| compound | symmetry | method | remark | result |
|---|---|---|---|---|
| CoAl(110) on ScB2(10−11) (aluminium diboride structure) | - | ML-r2SCAN+rVV10 | this method failed a lab check | equilibrium wetting angle θ_eq 78 degrees |
| Y3MgPd12 | P4/mmm | ML-DFT (r2SCAN) | - | ε_2 at 0.5 eV excluding the intraband (Drude) term 36.3 |
| Zn3InCu2GePt4 | P-4m2 | ML-DFT (r2SCAN) | - | ρλ product along the best axis 10.8 ×10⁻¹⁶ Ω m² |
| MgCeBr6 | C2/m | ML-r2SCAN+rVV10 | - | CB1–CB2 separation within the CBM spin channel 0.01 eV |
| Na3SbTe4Ru2Se4 | P1 | ML-r2SCAN+rVV10 | - | CB1–CB2 separation 0.39 eV |
| Na2Ba3NpS6 | C2/m | ML-r2SCAN+rVV10 shifted to the HSE06 gap | - | RI (long-wavelength limit) 2.10 |
| Ce15SnTe2 | Cmc2_1 | ML-DFT (r2SCAN) | - | longitudinal elastic wave velocity (v_l) 3.13 km s⁻¹ |
| NaAl8InTe6Se7 | I41md | ML-r2SCAN+rVV10 shifted to the HSE06 gap | - | ideal solar cell efficiency for a 0.5 μm thick absorber with direct absorption only 5.0 % |
| Ho3Cu4Sn4 | C2 | ML-DFT (r2SCAN) | - | bulk resistivity × electron mean free path 33.9 ×10⁻¹⁶ Ω m² |
| Sc3ZrP4 | Cmmm | ML-DFT (r2SCAN) | - | ρλ product along the best axis 21.0 ×10⁻¹⁶ Ω m² |
| YZrGa10Au2 | P31m | ML-DFT (r2SCAN) | - | RMS Fermi velocity 6.83 ×10⁵ m/s |
| LaCuMg2S4 | Cmcm | ML-r2SCAN and r2SCAN+rVV10 | - | birefringence Δn 0.112 |